Estimated by a model fitted to DFT

Task: estimate the estimated HSE06 result for the C–vacancy pair moving on the As sublattice in GaAs (q=0).
Answer: migration barrier 2.58 eV

Task: estimate the estimated HSE06 result for a C–Li defect pair (C_Ga–Li_i) in CuAu-I ordered InGaAs2 (ordered alloy) (remark: shallow levels aren't counted).
Answer: transition level below conduction band (+2/0) 0.11 eV

Task: estimate the estimated HSE06 result for In on Hf's site next to Na on Zr's site in HfZrO4 [Pc] (an ordered alloy) (remark: shallow levels aren't counted).
Answer: transition level above valence band (-2/-4) 1.87 eV

Q: What does surrogate HSE06 give for Sn on Al's site next to interstitial H in α-Al2O3 [R-3c] (remark: shallow levels aren't counted)?
A: The transition level above valence band (+2/0) is 4.45 eV.

Task: estimate the ML-HSE06 result for a Ga–Y defect pair (GaO–YCu) in Cu2O [Pn-3m].
Answer: binding energy (positive if they attract) (Ga_O(-1) + Y_Cu(+1) → Ga_O–Y_Cu(0)) 1.16 eV

Q: What does estimated HSE06 give for an O–Na defect pair (O_P–Na_i) in InP (remark: shallow levels aren't counted)?
A: The transition level above valence band (+2/+1) is 0.76 eV.

Task: estimate the ML-predicted HSE06 result for an Ag–O defect pair (Ag_Ga–O_i) in GaN (remark: shallow levels aren't counted).
Answer: transition level above valence band (0/-1) 1.15 eV

Task: estimate the surrogate HSE06 result for a Mo–Re defect pair (MoZn–ReZn) in zinc-blende ZnS (remark: shallow levels aren't counted).
Answer: transition level above valence band (+2/+1) 1.33 eV

Task: estimate the ML-estimated HSE06 result for a Ta–Li defect pair (Ta_Zr–Li_i) in monoclinic ZrO2 (remark: shallow levels aren't counted).
Answer: transition level above valence band (0/-1) 5.12 eV

Q: What does ML-predicted HSE06 give for a N–Co defect pair (N_Se–Co_i) in 2H-WSe2?
A: The binding energy (positive if they attract) (N_Se(-1) + Co_i(+1) → N_Se–Co_i(0)) is 0.72 eV.

Task: estimate the ML-predicted HSE06 result for a Cl–Ga defect pair (ClO–GaTi) in rutile TiO2.
Answer: binding energy (positive if they attract) (Cl_O(+3) + Ga_Ti(-1) → Cl_O–Ga_Ti(+2)) 0.54 eV

Q: What does ML-r2SCAN give for P hopping between interstitial positions in zircon-type HfSiO4 [I41/amd] (q=+3)?
A: The migration barrier is 1.75 eV.

Task: estimate the estimated HSE06 result for a Pd–S defect pair (PdSi–SSi) in Si (remark: shallow levels aren't counted).
Answer: transition level below conduction band (+1/0) 0.47 eV

Task: estimate the ML-estimated HSE06 result for Bi hopping between interstitial positions in GaP (q=+3).
Answer: migration barrier 1.62 eV

Q: What does estimated HSE06 give for a S–Zn defect pair (SO–ZnSn) in tetragonal rutile SnO2?
A: The binding energy (positive if they attract) (S_O(+4) + Zn_Sn(0) → S_O–Zn_Sn(+4)) is 4.73 eV.

Q: What does ML-estimated r2SCAN give for the As–vacancy pair moving on the O sublattice in monoclinic HfO2 [P21/c] (q=-1)?
A: The migration barrier is 3.21 eV.

Q: What does surrogate HSE06 give for C on Si's site next to interstitial Mn in 3C-SiC [F-43m]?
A: The binding energy (positive if they attract) (C_Si(0) + Mn_i(+2) → C_Si–Mn_i(+2)) is 1.89 eV.

Q: What does surrogate HSE06 give for In on Ge's site next to Zn on Ge's site in diamond-cubic Ge [Fd-3m]?
A: The binding energy (positive if they attract) (In_Ge(-1) + Zn_Ge(-2) + h⁺ → In_Ge–Zn_Ge(-2)) is -0.27 eV.

Q: What does ML-predicted r2SCAN give for N hopping between interstitial positions in bixbyite Y2O3 [Ia-3] (q=-1)?
A: The migration barrier is 1.51 eV.

Task: estimate the ML-HSE06 result for a B–Cl defect pair (B_C–Cl_i) in cubic diamond (C) (remark: shallow levels aren't counted).
Answer: transition level above valence band (+1/0) 0.03 eV

Task: estimate the estimated HSE06 result for a Na–Ta defect pair (NaZn–TaZn) in ZnO.
Answer: binding energy (positive if they attract) (between neutral defects) 3.24 eV

Task: estimate the surrogate HSE06 result for Y on Ge's site next to interstitial Na in alpha-quartz GeO2 [P3121].
Answer: binding energy (positive if they attract) (Fermi level at mid-gap) 1.09 eV

Q: What does estimated HSE06 give for B on Si's site next to Be on Si's site in alpha-quartz SiO2 [P3221]?
A: The binding energy (positive if they attract) (Fermi level at the valence band's top) is 1.32 eV.

Task: estimate the ML-r2SCAN result for the Mn–vacancy pair moving on the Zn sublattice in ZnTe (q=-2).
Answer: migration barrier 1.27 eV

Task: estimate the ML-predicted HSE06 result for a Be–Be defect pair (BeCd–BeCd) in CdTe.
Answer: binding energy (positive if they attract) (Be_Cd(0) + Be_Cd(0) → Be_Cd–Be_Cd(0)) -0.02 eV

Q: What does surrogate HSE06 give for a gallium–indium divacancy (VGa–VIn) in InGaZnO4 [P2/m] (ordered alloy) (remark: shallow levels aren't counted)?
A: The transition level above valence band (-3/-6) is 2.56 eV.

Q: What does ML-predicted HSE06 give for interstitial Na next to interstitial Na in wurtzite AlN [P63mc]?
A: The binding energy (positive if they attract) (Na_i(-1) + Na_i(+1) → Na_i–Na_i(0)) is 1.32 eV.

Task: estimate the ML-r2SCAN result for He migration by the interstitial mechanism in MoS2 [P63/mmc] (bulk 2H, charge +2).
Answer: migration barrier 0.8 eV

Task: estimate the ML-predicted HSE06 result for a Cd–vacancy defect pair (CdZr–VZr) in zircon (ZrSiO4).
Answer: binding energy (positive if they attract) (Fermi level at the valence band's top) -0.04 eV

Q: What does surrogate HSE06 give for Sb on In's site next to Sr on In's site in bixbyite In2O3 [Ia-3]?
A: The binding energy (positive if they attract) (between neutral defects) is 2.91 eV.

Task: estimate the estimated HSE06 result for Cl on O's site next to a vacancy of O in rhombohedral LaAlO3 [R-3c].
Answer: binding energy (positive if they attract) (Fermi level at the conduction band's bottom) 0.25 eV

Task: estimate the estimated HSE06 result for Cl on N's site next to Si on B's site in h-BN [P63/mmc] (remark: shallow levels aren't counted).
Answer: transition level above valence band (+3/+1) 1.14 eV